compound & theory & remark & conduction band offset (barrier for electrons) [eV] \\
\hline
amorphous Ho0.8Mg0.2O1.4 on 4H-SiC & ML-r2SCAN with hybrid band edges & a learned potential made the glass; this method failed a lab check; 4f levels left out & -0.12 \\
a-Zn0.8Si0.2O0.87N0.22 gate dielectric on 4H-SiC & ML-r2SCAN with hybrid band edges & a learned potential made the glass; this method failed a lab check & -1.06 \\
a-Zr0.7Ti0.3O2 gate dielectric on Si & ML-r2SCAN with hybrid band edges & a learned potential made the glass; this method failed a lab check & 0.65 \\
a-Ca0.8Mg0.2O gate dielectric on GaN & ML-r2SCAN with hybrid band edges & a learned potential made the glass; this method failed a lab check & 1.05 \\
a-Hf0.8Sr0.2O1.31N0.33 gate dielectric on 4H-SiC & ML-r2SCAN with hybrid band edges & a learned potential made the glass; this method failed a lab check & 0.42 \\
a-SnS2 gate dielectric on 4H-SiC & ML-r2SCAN with hybrid band edges & a learned potential made the glass; this method failed a lab check & -0.34 \\
a-Sc0.9B0.1O1.5 gate dielectric on InGaP2 & ML-r2SCAN with hybrid band edges & a learned potential made the glass; this method failed a lab check & 2.05 \\
amorphous Ta0.7Sc0.3O2.2 on monolayer WSe2 & ML-r2SCAN with hybrid band edges & a learned potential made the glass; this method failed a lab check & 0.66 \\
amorphous SiO2 on Si3Ge & ML-r2SCAN with hybrid band edges & a learned potential made the glass; this method failed a lab check & 3.44 \\
amorphous Zr0.8Sc0.2Se1.9 on Ge & ML-r2SCAN with hybrid band edges & a learned potential made the glass; this method failed a lab check & 1.30 \\
a-B2Sr2O5 gate dielectric on Si & ML-r2SCAN with hybrid band edges & a learned potential made the glass; this method failed a lab check & 1.79 \\
a-Nb0.8B0.2O0.64Be0.64 gate dielectric on AlGaAs2 & ML-r2SCAN with hybrid band edges & a learned potential made the glass; this method failed a lab check & 0.59 \\
a-Nb0.6Si0.4O2.3 gate dielectric on Ge & ML-r2SCAN with hybrid band edges & a learned potential made the glass; this method failed a lab check & 1.45 \\
a-Hf0.8Be0.2O1.8 gate dielectric on 1L WS2 & ML-r2SCAN with hybrid band edges & a learned potential made the glass; this method failed a lab check & 2.07 \\
a-TiO1.71N0.19 gate dielectric on Si & ML-r2SCAN with hybrid band edges & a learned potential made the glass; this method failed a lab check & -0.06 \\
a-Ge0.6La0.4O0.87N0.22 gate dielectric on GaN & ML-r2SCAN with hybrid band edges & a learned potential made the glass; this method failed a lab check & 1.06 \\
a-Ti0.8As0.2O2.1 gate dielectric on GaN & ML-r2SCAN with hybrid band edges & a learned potential made the glass; this method failed a lab check & 0.90 \\
a-Er0.9Zr0.1O1.13N0.28 gate dielectric on GaN & ML-r2SCAN with hybrid band edges & a learned potential made the glass; this method failed a lab check; 4f levels left out & 1.13 \\
amorphous La0.6Al0.4O1.5 on InGaP2 & ML-r2SCAN with hybrid band edges & a learned potential made the glass; this method failed a lab check & 2.07 \\
a-Hf0.6Ti0.4O2 gate dielectric on 1L MoSe2 & ML-r2SCAN with hybrid band edges & a learned potential made the glass; this method failed a lab check & 0.91 \\
a-ZrO1.45N0.36 gate dielectric on 1L WS2 & ML-r2SCAN with hybrid band edges & a learned potential made the glass; this method failed a lab check & 1.23 \\
a-Al0.5P0.5O1.22N0.52 gate dielectric on 1L MoTe2 & ML-r2SCAN with hybrid band edges & a learned potential made the glass; this method failed a lab check & 1.91 \\
amorphous La0.9B0.1N1 on GaN & ML-r2SCAN with hybrid band edges & a learned potential made the glass; this method failed a lab check & 0.13 \\
a-Si0.6Ho0.4O1.8 gate dielectric on GaN & ML-r2SCAN with hybrid band edges & a learned potential made the glass; this method failed a lab check; 4f levels left out & 3.05 \\